Estimated by a model fitted to DFT

* wurtzite GaN (P63mc), nearest-neighbor pair of a Na interstitial and a Ge atom occupying a Ga site: ML-predicted HSE06 binding energy (positive if they attract) (Fermi level at the conduction band's bottom) -0.36 eV
* GeO2, vacancy-mediated Se_O (V_O partner), q = 0, α-quartz: surrogate r2SCAN diffusion barrier 3.39 eV
* polar orthorhombic HfO2, Ti on Hf's site next to interstitial Cu: ML-estimated HSE06 reaction energy gain for Ti_Hf(0) + Cu_i(+2) → Ti_Hf–Cu_i(+2) 0.46 eV
* YOF (R-3m), Ar(i), q = 0, rhombohedral: ML-r2SCAN kinetic barrier to long-range diffusion 1.46 eV
* InGaZnO4 (P2/m), interstitial H atom in the first coordination shell of Na substituting for Zn, an ordered alloy: ML-predicted HSE06 complex binding energy with E_F at the conduction band's bottom 0.77 eV
* anatase TiO2, Be-on-Ti substitution paired with one Ge atom in place of a host Ti atom at nearest-neighbour distance: surrogate HSE06 pair binding energy (Be_Ti(0) + Ge_Ti(0) → Be_Ti–Ge_Ti(0)) 0.31 eV
* cubic BAs (F-43m), single As vacancy and As occupying one B site on neighbouring sites: ML-predicted HSE06 binding energy (positive if they attract) (As_B(+1) + v_As(-1) → As_B–v_As(0)) 3.17 eV
* monoclinic ZrO2, nearest-neighbour pair of Cl substituting for O and Mo substituting for Zr: surrogate HSE06 Fermi-level-dependent binding energy at the host's own trapped hole's level -1 eV